Estimated by a model fitted to DFT

crystal, symmetry, system, functional, remark, result
cubic CaF₂, -, Zn_Ca-Na_Ca, estimated HSE06, shallow levels aren't counted, transition level below conduction band (0/-1) 7.81 eV
cubic diamond (C), -, Ti_C-Sn_C, estimated HSE06, shallow levels aren't counted, transition level below conduction band (+2/+1) 5.01 eV
HfO2, Pca21, S on O's site next to interstitial Na, estimated HSE06, shallow levels aren't counted, transition level below conduction band (+5/+3) 4.81 eV
zinc-blende GaP, F-43m, La on Ga's site next to interstitial P, ML-HSE06, shallow levels aren't counted, transition level below conduction band (0/-1) 0.97 eV
bixbyite In2O3, Ia-3, N on O's site next to Ti on In's site, ML-HSE06, shallow levels aren't counted, transition level below conduction band (+3/+2) 1.43 eV
β-Si₃N₄, -, Ca_Si-Al_Si, ML-estimated HSE06, shallow levels aren't counted, transition level below conduction band (-1/-2) 3.93 eV
AlN (aluminum nitride), -, Oᵢ-Ba_Al, ML-estimated HSE06, shallow levels aren't counted, transition level below conduction band (+2/+1) 5.44 eV
Cu2O, Pn-3m, Ca on Cu's site next to N on O's site, estimated HSE06, shallow levels aren't counted, transition level below conduction band (+1/0) 1.87 eV
Si, -, Fᵢ-Se_Si, surrogate HSE06, shallow levels aren't counted, transition level below conduction band (+1/0) 0.03 eV
monoclinic ZrO₂, "P2₁/c, no. 14", Ta_Zr-Nb_Zr, surrogate HSE06, shallow levels aren't counted, transition level below conduction band (+1/0) 0.98 eV
ZnO (zinc oxide), -, Hᵢ-Y_Zn, estimated HSE06, shallow levels aren't counted, transition level below conduction band (+2/0) 0.08 eV
GaAs (gallium arsenide), -, Li_Ga-Cu_Ga, surrogate HSE06, shallow levels aren't counted, transition level below conduction band (-1/-2) 0.97 eV
tungstenite (WS₂), "P6₃/mmc, no. 194", Fᵢ-Ti_W, ML-predicted HSE06, shallow levels aren't counted, transition level below conduction band (-1/-2) 0.77 eV
rutile TiO₂, -, Cᵢ-Nb_Ti, ML-HSE06, shallow levels aren't counted, transition level below conduction band (+3/+2) 1.05 eV
InGaZnO4, P2/m, "Si on Zn's site next to interstitial N, an ordered alloy", ML-HSE06, shallow levels aren't counted, transition level below conduction band (+3/+2) 2.2 eV
zinc blende Si₀.₅Ge₀.₅, -, "Oᵢ-Crᵢ, an ordered alloy", ML-predicted HSE06, shallow levels aren't counted, transition level below conduction band (+2/+1) 0.96 eV